Estimates, from a fitted model

Columns: ML-estimated band gap [electron-volts]; ML-estimated room-temperature thermal conductivity [W/(m K)]; ML-estimated bulk modulus B [gigapascals]
CoNb2F12 3.5 1.43 19
Rb2Tl2NbTe4 1.3 0.396 15
Cs2BeGe3Se8 2.2 0.69 19
Y0.5Nd0.5OI (C2/m) 4.3 2.26 39
CeSbS1.88Se0.12Br2 1.9 0.61 28
Sr2YCu5S6 2.1 1.08 68
Pb0.71Sn0.29Se 0.08 1.35 51
Ag4CdP2 0.9 15.0 75
ScAgGeSe4 1.3 0.77 43
CdS0.56Te0.44 1.6 2.71 53
Ca2NCl0.96Br0.04 3.1 4.14 66
RbCd4In5Se12 1.7 1.09 28
LiTlSe2 1.4 1.42 32
Ga1.35Sb0.65Se0.3 0.67 4.04 53
NiC2(ON)2 3.4 5.6 38
Mg0.4Zn0.6TiO3 3.7 3.29 170